{"compound": "crystalline TiZrN2 on Al2O3", "method": "ML-DFT (r2SCAN)", "remark": "a learned potential made the glass; this method failed a lab check", "effective work function [eV]": 3.21}
{"compound": "Pb2Cl", "space_group": "P-3m1", "method": "ML-DFT (PBEsol)", "phonon-limited resistivity at 300 K [μΩ cm]": 60}
{"compound": "Pnma SrRuO3(010) on R-3m Bi3Se4(0001)", "method": "ML-r2SCAN+rVV10", "remark": "this method failed a lab check", "work of separation [J/m²]": 1.07}
{"compound": "fcc silver", "system": "dilute Hf impurity", "method": "ML-DFT (r2SCAN)", "heat of solution from its element [eV]": 0.55}
{"compound": "P2TiY", "space_group": "Pm, monoclinic", "method": "ML-DFT-LDA", "bulk modulus [GPa]": 119}
{"compound": "1L-MoSe2 in contact with Ag(111)", "method": "ML-r2SCAN+rVV10 with HSE06 band edges", "remark": "this method failed a lab check", "electron barrier [eV]": 0.46}
{"compound": "P42/mnm SnO2(110) on P-1 Ca2V2O7(101), fit 3", "method": "ML-r2SCAN+rVV10", "remark": "this method failed a lab check", "work of separation [J/m²]": 1.11}
{"compound": "film of trigonal NiTe2(0001) on cubic ScNiSb(110)", "method": "ML-r2SCAN+rVV10", "remark": "this method failed a lab check", "work of separation [J/m²]": 1.25}